# Approximate values from a learned model for materials that may not exist

a-In23.3Ca11Ti6.5O59.1
functional: ML-r2SCAN+rVV10
remark: a learned potential made the glass
Young's modulus: 96 GPa